compound, symmetry, functional, result
Os5Cu7, C222, ML-DFT-r2SCAN, plasma frequency 3.59 eV
La2PdAl2, C2/m, ML-DFT-r2SCAN, plasma frequency 2.48 eV
Au5In4Ge, "P1, No. 1", ML-DFT-r2SCAN, plasma frequency 5.51 eV
Nb4RhPt3, "P4/mmm, No. 123", ML-DFT-r2SCAN, plasma frequency 6.31 eV
CaPd2LuP, "P63/mmc, No. 194", ML-DFT-r2SCAN, plasma frequency 3.59 eV
YScCoZn, "F-43m, No. 216", ML-DFT-r2SCAN, plasma frequency 3.83 eV
Ca6Zn37Pt2Rh6Au9, "P-3m1, No. 164", ML-DFT-r2SCAN, plasma frequency 3.62 eV
LaNi2SiGe, "P4/nmm, No. 129", ML-DFT-r2SCAN, plasma frequency 4.33 eV
Y3GeS2, P-3m1, ML-DFT-r2SCAN, plasma frequency 3.78 eV
AlMo4N5, "Pm, No. 6", ML-DFT-r2SCAN, plasma frequency 3.28 eV
ThMn2PdAu, "P4mm, No. 99", ML-DFT-r2SCAN, plasma frequency 2.97 eV
VFe3Sb4, "Pm, No. 6", ML-DFT-r2SCAN, plasma frequency 1.64 eV
NaAuIn3Pb, "Cmcm, No. 63", ML-DFT-r2SCAN, plasma frequency 4.71 eV
HoPtC2, "Amm2, No. 38", ML-DFT-r2SCAN, plasma energy in r2SCAN 3.90 eV
TaPtTe3, "C2/m, No. 12", ML-r2SCAN+rVV10, plasma frequency 2.09 eV
BaLa2Zn, "Pmm2, No. 25", ML-DFT-r2SCAN, plasma frequency 2.36 eV
Cu9Ta16O48, "Fmmm, No. 69", ML-r2SCAN+U, plasma frequency 0.77 eV
Ag5Au6Sb, "Immm, No. 71", ML-DFT-r2SCAN, plasma frequency 5.63 eV
RhPtCrTi, "Pmmm, No. 47", ML-DFT-r2SCAN, plasma frequency 3.66 eV
ScTi6Pd, P4/mmm, ML-DFT-r2SCAN, plasma frequency 2.42 eV
Al7ZnIn2Ni10, "P4/mmm, No. 123", ML-DFT-r2SCAN, plasma frequency 6.22 eV
La4Sc, I4/mmm, ML-DFT-r2SCAN, plasma frequency 3.24 eV
YMgNiCu, "F-43m, No. 216", ML-DFT-r2SCAN, plasma frequency 5.81 eV
ErMg6Au4, P-6m2, ML-DFT-r2SCAN, plasma energy in r2SCAN 4.90 eV
Ca2Hf2Al2Cr3Ga, "P-4m2, No. 115", ML-DFT-r2SCAN, plasma frequency 2.38 eV
Mg3NiGa, "C2/m, No. 12", ML-DFT-r2SCAN, plasma frequency 4.96 eV
NiTl4, "Im-3m, No. 229", ML-DFT-r2SCAN, plasma frequency 4.77 eV
Sr2PdTi3Ge4, "P-4m2, No. 115", ML-DFT-r2SCAN, plasma frequency 2.01 eV
Sr2Zn3SnGe4, "P-4m2, No. 115", ML-DFT-r2SCAN, plasma frequency 5.33 eV
LaCoAs2, "I4/mmm, No. 139", ML-DFT-r2SCAN, plasma frequency 3.87 eV
Sc2GaNi, "Amm2, No. 38", ML-DFT-r2SCAN, plasma frequency 3.63 eV
ScFe4Al, "F-43m, No. 216", ML-DFT-r2SCAN, plasma frequency 3.41 eV